## Cu3ZnTe4 in I-42m
ML-r2SCAN+rVV10 results
bulk modulus: 62 GPa